Machine-learning estimates, not calculations

3C-SiC, diffusion of silicon-site nitrogen via silicon vacancies, charge state +2 by ML-predicted r2SCAN -> migration barrier 6.42 eV